{"compound": "La2Sb on top of AlN(0001)", "method": "ML-r2SCAN with HSE06 band edges", "remark": "this method failed a lab check", "electron barrier [eV]": 1.7}
{"compound": "MoPt2Si3 on H-terminated diamond(110)", "method": "ML-r2SCAN with HSE06 band edges", "remark": "this method failed a lab check", "electron barrier [eV]": 4.9}